These calculated values have been blurred a little, so none is exact.

Approximate r2SCAN | a complex of phosphorus on the nitrogen site and silicon on the gallium site in wurtzite GaN | energy of the lowest-lying structure found with net charge +1 and pair distance 3.73 Å, referenced to the closest pair | about 0.1 eV
Entry for a complex of nitrogen on the oxygen site and niobium on the zirconium site in baddeleyite (O$_{2}$Zr): approximate r2SCAN energy of the lowest-lying structure found with net charge 0 and pair distance 4.94 Å, referenced to the closest pair = 0.6 eV.
Note that the approximate r2SCAN energy of the lowest-lying structure found with net charge -1 and pair distance 3.52 Å, referenced to the closest pair for a complex of fluorine on the oxygen site and strontium on the hafnium site in ferroelectric orthorhombic HfO$_{2}$ is about 0.38 eV.
Our approximate r2SCAN estimate of the energy of the lowest-lying structure found with net charge 0 and pair distance 3.98 Å, referenced to the closest pair for N on O's site next to Sn on In's site in InGaZnO4 (P2/m, an ordered alloy) is about 0.26 eV.
The predicted energy of the lowest-lying structure found with net charge 0 and pair distance 4.74 Å, referenced to the closest pair for a complex of oxygen on the sulfur site and a sulfur vacancy in 2H-S$_{2}$W (P6$_{3}$/mmc), using approximate r2SCAN, is -0.01 eV.
Within the approximate r2SCAN approximation, the energy of the lowest-lying structure found with net charge -1 and pair distance 4.5 Å, referenced to the closest pair for a complex of aluminum on the gallium site and calcium on the gallium site in wurtzite GaN (P6$_{3}$mc) takes the value 0.0 eV.
For the energy of the lowest-lying structure found with net charge -2 and pair distance 4.03 Å, referenced to the closest pair for N on O's site next to N on O's site in HfSiO4 (I41/amd), the approximate r2SCAN value is about 0.03 eV.
The energy of the lowest-lying structure found with net charge -3 and pair distance 4.4 Å, referenced to the closest pair obtained with approximate r2SCAN for a complex of carbon on the oxygen site and lanthanum on the zirconium site in monoclinic O$_{2}$Zr (P2$_{1}$/c) is about -0.5 eV.
For the energy of the lowest-lying structure found with net charge +2 and pair distance 4.37 Å, referenced to the closest pair of a complex of germanium on the aluminum site and germanium on the aluminum site in 2H-AlN, approximate r2SCAN yields -0.3 eV.
Property: energy of the lowest-lying structure found with net charge +2 and pair distance 4.21 Å, referenced to the closest pair; system: Ga on Mg's site next to Sc on Mg's site in MgO (Fm-3m); approximate r2SCAN value: about 0.11 eV.
The approximate r2SCAN functional places the energy of the lowest-lying structure found with net charge -1 and pair distance 2.95 Å, referenced to the closest pair for a complex of a substitutional magnesium atom and a substitutional phosphorus atom in diamond (C) at -0.24 eV.
Note that the approximate r2SCAN energy of the lowest-lying structure found with net charge +1 and pair distance 4.94 Å, referenced to the closest pair for a complex of fluorine on the oxygen site and titanium on the hafnium site in orthorhombic HfO$_{2}$ (Pca2$_{1}$) is 0.3 eV.
Property: energy of the lowest-lying structure found with net charge -2 and pair distance 4.84 Å, referenced to the closest pair; system: a complex of tellurium on the arsenic site and a gallium vacancy in CuAu-I ordered As$_{2}$GaIn (P-4m2, modeled as an ordered alloy); approximate r2SCAN value: about 0.51 eV.
Going by approximate r2SCAN, the energy of the lowest-lying structure found with net charge 0 and pair distance 3.85 Å, referenced to the closest pair for a complex of calcium on the aluminum site and zirconium on the aluminum site in alpha-Al$_{2}$O$_{3}$ (R-3c) should be about 0.57 eV.
Density functional theory with approximate r2SCAN puts the energy of the lowest-lying structure found with net charge -2 and pair distance 4.86 Å, referenced to the closest pair for a complex of aluminum on the zinc site and an indium vacancy in monoclinic GaInO$_{4}$Zn (P2/m, modeled as an ordered alloy) (remark: Al_Zn–v_In can rearrange into a lower defect) at 0.29 eV.
If you need the energy of the lowest-lying structure found with net charge -1 and pair distance 4.13 Å, referenced to the closest pair for C on O's site next to F on O's site in bixbyite In2O3 (Ia-3), approximate r2SCAN gives about 0.5 eV.
Question: For a complex of nitrogen on the oxygen site and yttrium on the hafnium site in hafnon (HfO$_{4}$Si), what is the energy of the lowest-lying structure found with net charge -2 and pair distance 4.35 Å, referenced to the closest pair in approximate r2SCAN? Answer: -0.48 eV.
Our approximate r2SCAN estimate of the energy of the lowest-lying structure found with net charge 0 and pair distance 4.01 Å, referenced to the closest pair for a complex of a substitutional indium atom and a substitutional phosphorus atom in Ge-I is 0.68 eV.
